At the ML-r2SCAN level, Hf5V12Ga3Si4B in Cmmm shows a reflectivity at the bottom of the spectral dip of 49 %.
At the ML-r2SCAN level, rubidium ditungstate in P21/c, monoclinic shows a sum of IR intensities of 11856 km/mol.
At the ML-r2SCAN level, Ga6GeAs4Se5 in Imm2, orthorhombic shows a predicted minimum direct band gap of 0.7 eV.
According to ML-r2SCAN, Mg5In6Ge in Immm, orthorhombic has an interband ε2 averaged over 800–2500 nm of 75.
At the ML-r2SCAN level, Mo3Ni in Pm-3n, cubic shows a reflectance at 450 nm of 64 %.
At the ML-r2SCAN+rVV10 level, La4At2IrBr13 in Pmmn, orthorhombic shows an energy separation to the next conduction band of 0.0 eV.
At the ML-r2SCAN level, Ni6Sb2As in Amm2, orthorhombic shows a minimum plasma energy ħω_p of 3.2 eV.
At the ML-r2SCAN+rVV10 level, Ba4LaSe5 in I4/mmm, tetragonal shows a single-crystal elastic constant C11 of 72 GPa.
At the ML-r2SCAN level, Mg2FePd4Zn in P4/mmm, tetragonal shows an average elastic wave velocity vm of 2.6 km s⁻¹.
At the ML-r2SCAN+rVV10 level, Mn2Pd5Sn in Pbam shows a site magnetic moment (max.) of 4 Bohr magnetons.
At the ML-r2SCAN level, Ni2SnO4 in P4122, tetragonal shows an electron effective mass in the ab plane of 0.3 m_e.
At the ML-r2SCAN level, Fe5NiSn6Pd3 in Pmmm, orthorhombic shows a current spin polarisation P of 44 %.